Neither calculated nor measured, every value below is a machine-learned model's estimate of what the named method would find. Some random noise has been added.

When the Cr–vacancy complex (Cr_Zr–V_Si) in zircon-type ZrSiO4 is treated with ML-estimated hybrid DFT (HSE06), the binding energy (positive if they attract) (between neutral defects) is 3.4 eV.
The work of separation (relaxed, with the impurity staying on whichever surface gives the lower energy) obtained with ML-estimated DFT (r2SCAN) for TiAl(101) deposited over hydrogen at a coverage of 3/4 ML on YF3(010) (remark: not checked against measurements) is 0.09 J/m².
For reference, the ML-estimated hybrid DFT (HSE06) binding energy (positive if they attract) (between neutral defects) for Au_i-Al_Ge in zinc-blende Si0.5Ge0.5 (an ordered alloy) is 1.3 eV.
In this work, the E_b (> 0 is attractive) for neutral pair from neutral constituents for a F_{i}-Va_{La} pair in rhombohedral LAO at the ML-estimated hybrid DFT (HSE06) level is about 1.3 eV.
At the ML-estimated DFT (r2SCAN) level, the segregation energy (minimum dopant energy over interface sites minus its energy within the semiconductor) for CaAl2 on Si(001) with the Fe_i defect at the interface (remark: an idealized interface) is -2.1 eV.
With ML-estimated hybrid DFT (HSE06), the interstitial detachment energy (cost of moving the added interstitial far from the cluster, all species neutral) for interstitial aluminum held at the dopant-decorated vacancy N4V in diamond cubic Si (Fd-3m) is about 1.9 eV.
ML-estimated DFT (r2SCAN) | the WGe2/Si(110) interface with the N_Si substitutional defect (remark: an idealized interface) | bulk-to-interface segregation energy | -2.1 eV
Estimated Eb (neutral pair from neutral constituents, energy cost of separating the pair) for a fluorine–zirconium defect pair (Fᵢ–Zrᵢ) in zircon-type HfSiO₄ (ML-estimated hybrid DFT (HSE06)): 5.9 eV.
The ML-estimated hybrid DFT (HSE06) prediction for the binding energy of the complex (positive means attraction) for neutral defects of a lithium–beryllium defect pair (Li_Ge–Be_Ge) in Ge is about 1.0 eV.
For reference, the ML-estimated hybrid DFT (HSE06) binding energy (positive if they attract) (between neutral defects) for the Cu interstitial paired with H on a lattice site in α-Ge is 2.44 eV.
With ML-estimated hybrid DFT (HSE06), the pairing energy (neutral defects, isolated defects minus complex) for a hydrogen-on-silicon substitution complexed with a zinc-on-silicon substitution in zinc-blende SiGe (an ordered alloy) is 0.8 eV.
Question: For a complex of a Si vacancy and interstitial Zr in zinc blende Si0.5Ge0.5 (F-43m, atomically ordered alloy), what is the binding energy of the complex for neutral defects (energy released on pairing) in ML-estimated hybrid DFT (HSE06)? Answer: about 2.2 eV.
Next is Au(001) on TaN-terminated Ta2N(10-11) with 14.1 atoms of fluorine per square nanometre where the two meet (remark: this method has passed no lab check, and failed one on pairs that react), where ML-estimated r2SCAN+rVV10 puts the relaxed adhesion energy (work per area to split the interface, minimized over which surface keeps the impurity) at about 0.5 J/m².
